{"compound": "tetragonal NiBa₂Si₂O₇", "space_group": "P-42₁m", "system": "(100) face", "method": "ML-r2SCAN", "offset of occupied surface levels above the VB edge [eV]": 0.45}
{"compound": "orthorhombic rubidium cadmium bromide", "space_group": "Pnma", "system": "(101) face", "method": "ML-r2SCAN+rVV10", "offset of occupied surface levels above the VB edge [eV]": 0.30}
{"compound": "LiCrO3F", "space_group": "P21/c", "system": "(10-1) surface", "method": "ML-r2SCAN", "offset of occupied surface levels above the VB edge [eV]": 0.23}
{"compound": "TbCo(CN)6", "space_group": "P63/mmc", "system": "(0001) surface", "method": "ML-r2SCAN", "offset of occupied surface levels above the VB edge [eV]": 1.4}
{"compound": "tetragonal magnesium manganese telluride Mg₃MnTe₄", "space_group": "P-4m2", "system": "(001) face", "method": "ML-r2SCAN", "offset of occupied surface levels above the VB edge [eV]": 0.9}
{"compound": "orthorhombic SrC₄O₇", "space_group": "Pmn2₁", "system": "(010) face", "method": "ML-r2SCAN", "offset of occupied surface levels above the VB edge [eV]": 0.36}
{"compound": "monoclinic ZnCr₂Se₄O₁₂", "space_group": "Pc", "system": "(010) face", "method": "ML-r2SCAN+U", "offset of occupied surface levels above the VB edge [eV]": 0.7}
{"compound": "tetragonal NaPN₂", "space_group": "I-42d", "system": "(112) face", "method": "ML-r2SCAN", "offset of occupied surface levels above the VB edge [eV]": 0.6}
{"compound": "rhombohedral lanthanum tungsten sulfide La₆WS₁₂", "space_group": "R-3", "system": "(21-34) face", "method": "ML-r2SCAN", "offset of occupied surface levels above the VB edge [eV]": 0.35}
{"compound": "monoclinic barium chromium hydride Ba₂CrH₇", "space_group": "C2/c", "system": "(10-1) face", "method": "ML-r2SCAN", "offset of occupied surface levels above the VB edge [eV]": 0.26}
{"compound": "cubic CsBC₃ClF₉", "space_group": "P2₁3", "system": "(100) face", "method": "ML-r2SCAN", "offset of occupied surface levels above the VB edge [eV]": 0.22}
{"compound": "Mg4Se3S", "space_group": "Pm-3m", "system": "(310) surface", "method": "ML-r2SCAN+rVV10", "offset of occupied surface levels above the VB edge [eV]": 0.23}
{"compound": "monoclinic Be₂RbP₃O₁₀", "space_group": "C2/c", "system": "(100) face", "method": "ML-r2SCAN", "offset of occupied surface levels above the VB edge [eV]": 0.49}
{"compound": "CaB4O7", "space_group": "Cmcm", "system": "(100) surface", "method": "ML-r2SCAN", "offset of occupied surface levels above the VB edge [eV]": 0.7}
{"compound": "Ba2SmCu3O6", "space_group": "P4/mmm", "system": "(112) surface", "method": "ML-r2SCAN", "offset of occupied surface levels above the VB edge [eV]": 0.31}
{"compound": "HgBa2O3", "space_group": "R-3m", "system": "(10-14) surface", "method": "ML-r2SCAN", "offset of occupied surface levels above the VB edge [eV]": 0.24}
{"compound": "tetragonal cesium hexafluorostannate", "space_group": "P4₂/mnm", "system": "(201) face", "method": "ML-r2SCAN", "offset of occupied surface levels above the VB edge [eV]": 0.35}
{"compound": "monoclinic lanthanum magnesium pentaborate", "space_group": "P2₁/c", "system": "(10-1) face", "method": "ML-r2SCAN", "offset of occupied surface levels above the VB edge [eV]": 0.46}
{"compound": "orthorhombic barium bismuth aluminum sulfide Ba₂BiAlS₅", "space_group": "Pnma", "system": "(100) face", "method": "ML-r2SCAN+rVV10", "offset of occupied surface levels above the VB edge [eV]": 0.32}
{"compound": "tetragonal sodium strontium cobalt oxide Na₂SrCoO₄", "space_group": "I-42m", "system": "(102) face", "method": "ML-r2SCAN+U", "offset of occupied surface levels above the VB edge [eV]": 0.29}
{"compound": "orthorhombic AgAl₅Te₄S₁₀O₈", "space_group": "Imm2", "system": "(152) face", "method": "ML-r2SCAN", "offset of occupied surface levels above the VB edge [eV]": 0.37}
{"compound": "monoclinic sodium tantalum oxide", "space_group": "C2/m", "system": "(11-1) face", "method": "ML-r2SCAN", "offset of occupied surface levels above the VB edge [eV]": 0.39}
{"compound": "orthorhombic cesium terbium silver sulfide CsTb₂AgS₄", "space_group": "Cmcm", "system": "(001) face", "method": "ML-r2SCAN", "offset of occupied surface levels above the VB edge [eV]": 0.32}
{"compound": "SrMn2O4", "space_group": "Pbcm", "system": "(010) surface", "method": "ML-r2SCAN+U", "offset of occupied surface levels above the VB edge [eV]": 0.7}